# Values estimated by a neural network for possibly hypothetical materials (not calculations)

[an ML model of an optimally tuned hybrid with spin-orbit coupling] C₇H₅Br₂NO₂ [P1̄]: estimated bandgap energy = 4.69 eV
[ML-r2SCAN] LiTa₃S₈ [C2/c], (110) slab: ionisation energy = 6.42 eV
[ML-HSE06 with spin–orbit coupling] GaAsSb (Sb fraction 0.125)–Ge heterointerface on a (110) Ge substrate (remark: this method failed a lab check): conduction-band offset (Ge minus GaAs₀.₈₇₅Sb₀.₁₂₅) = 0.00 eV
[ML-r2SCAN+rVV10] β-DyH₂(111) covered by tetragonal ZrSiS(001) (remark: this method failed a lab check): work of separation = 1.28 J m-2
[ML-HSE06] Ta₉MoO₂₅ [C2]: m_h* = 14.5 m_0
[ML-r2SCAN+U] Na₄Ni₇(PO₄)₆ [Cm]: E_form = -2.13 eV atom⁻¹
[ML-HSE06] K₃Bi₂InS₆ [Pm], (101̄) slab, from the bulk band edges: ionisation energy = 5.10 eV
[ML-r2SCAN+U] Sr2Mn2O5 [Cmmm]: CBM effective mass = 1.24 m_0
[ML-r2SCAN+U and HSE06] VCu₂Bi₂O₈ [Pbcn]: electronic dielectric constant = 6.20
[ML-r2SCAN+rVV10] KHg4As3 [R-3m]: incompressibility = 33.6 GPa
[ML-r2SCAN with HSE06 band edges] BaSiSe₂S [Pnma], vacancy on the Se sublattice (V_Se) (remark: further charges may be stable): acceptor level (0/−) above E_v = 2.74 eV
[an ML model of a dielectric-dependent hybrid with spin–orbit coupling] BaHf₀.₇₅Ge₀.₂₅O₃–KTa₀.₇₅Nb₀.₂₅O₃ heterointerface on a (001) LSAT substrate (remark: this method failed a lab check): conduction-band offset (KTa₀.₇₅Nb₀.₂₅O₃ minus BaHf₀.₇₅Ge₀.₂₅O₃) = -2.45 eV
[ML-r2SCAN] Cr-doped Ni at 750 K: free energy of solute segregation to grain boundaries = -0.18 eV
[ML-r2SCAN+U] Na2Cr3SbO8 [P63mc]: modulus of rigidity = 55 GPa
[ML-HSE06 with spin–orbit coupling] Ge–ZnSTe (Te fraction 0.4375) heterointerface on a (001) In₀.₁₂₅Ga₀.₈₇₅As substrate (remark: this method failed a lab check): conduction-band offset (ZnS₀.₅₆₂₅Te₀.₄₃₇₅ minus Ge) = 0.42 eV
[ML-r2SCAN] Lu5Si3 on Si(001), with segregated C: interface energy E_int = 0.90 J m-2
[ML-r2SCAN+rVV10 with HSE06 band edges] SrCa₄P₈ [C2/m], native P interstitial (Pᵢ) (remark: further charges may be stable): acceptor level (0/−) above E_v = 1.08 eV
[ML-r2SCAN with hybrid band edges] a-Hf₀.₉Dy₀.₁O₁.₉₅/AlGaAs₂ (remark: a learned potential made the glass; this method failed a lab check; 4f levels left out): conduction-band offset ΔE_c (barrier for electrons) = 1.34 eV
[ML-r2SCAN+rVV10] FrLiPbS₂ [P2₁/c]: modulus of rigidity = 10.4 GPa
[ML-r2SCAN+D3] amorphous GaGeSe (atomic ratio Ga:Ge:Se = 12:36:52) (remark: a learned potential made the glass): energy of formation (E_form) = -0.24 eV atom⁻¹
[ML-r2SCAN+rVV10 with HSE06 band edges] strontia [Fm3̄m], O-site Sb (Sb_O) (remark: further charges may be stable): acceptor level (0/−) above E_v = 3.12 eV
[ML-r2SCAN] ScLa₉N₁₀ [P3m1], (112̄0) slab: ionisation energy = 2.47 eV
[ML-r2SCAN] Ti₅Si₃/AlSb(110) metal-semiconductor junction: interface energy E_int = 1.15 J m-2
[ML-r2SCAN and r2SCAN+rVV10] AgAlSiS4 [I-4]: static dielectric constant = 7.3